Approximate values from a learned model:

Zn0.0625Cd0.9375Te/Hg0.375Cd0.625S0.3125Te0.6875 on CdTe(001)
functional: ML-HSE06 + spin-orbit coupling
remark: this method failed a lab check
hole barrier from the first layer into the second: -0.09 eV

Nb₃W₂B₁₂ (niobium tungsten boride) (R-3m), (11-26)-oriented surface
functional: ML-r2SCAN
surface energy: 2.52 J/m2

Sr₂Ru₄ZnGe₃ (strontium ruthenium zinc germanide) (P-4m2)
functional: ML-r2SCAN
bulk modulus: 111 GPa

BeMnGe2O6 (C2/m)
functional: ML-r2SCAN+U and HSE06
electronic permittivity: 3.38

amorphous As63Zr22Hf11B4 oxide
functional: ML-r2SCAN
remark: a learned potential made the glass
static dielectric constant: 10.6

MgZn4S5 (P3m1), Ga on Zn's site
functional: ML-HSE06
remark: further charges may be stable
transition level above valence band (+1/0): 3.29 eV

MgZrNi2Bi2 (I-42d), (101) surface, from the bulk band edges
functional: ML-HSE06
ionization energy: 3.91 eV

GaN/ErBO₃ interface
functional: ML-r2SCAN with hybrid band edges
remark: a learned potential made the glass; this method failed a lab check; 4f levels left out
electron barrier: 2.79 eV

Sr₂Cr₁₈Ga₅Ge₅ (strontium chromium gallium germanide) (Pm)
functional: ML-r2SCAN
plasma frequency: 1.50 eV

Li₂Nb₂O₇·2H₂O (Cc)
functional: ML-r2SCAN
mean electron mass: 3.7 m_e

Sb₂O₃(SeO₃)₂ (C2/m)
functional: ML-r2SCAN+D4
remark: without LO-TO splitting
top optical phonon: 923 cm-1

amorphous Zr10Te76As14
functional: ML-r2SCAN+rVV10
remark: a learned potential made the glass
density: 5.50 g/cm³

C5H2Cl2N4 (P212121), O on C's site, in the growth that favours it most
functional: ML-r2SCAN+rVV10 with HSE06 band edges
remark: further charges may be stable
formation energy with Fermi level in mid gap: 1.72 eV

SrCu₂Se₂ (strontium copper selenide) (P-3m1), (10-12)-oriented surface
functional: ML-r2SCAN
ionization energy: 3.85 eV

amorphous SiO2/HfO2 with an oxide layer of 75% Po and 25% Al
functional: ML-r2SCAN
remark: a learned potential made the glass; this method failed a lab check; the HfO2 is largely crystalline
threshold shift: -0.754 V

NiPdGa₂ intermetallic (P2₁), (010)-oriented surface
functional: ML-RPBE
adsorption energy of H by RPBE: 0.01 eV